# ML estimates for materials that may not exist (not first-principles results)

amorphous Ta2O5–HfO2–Sc2O3 (54.9 mol% Ta2O5, 36.1 mol% HfO2, 9 mol% Sc2O3) by ML-r2SCAN+rVV10 (remark: a learned potential made the glass) → mass density 7.7 g/cm3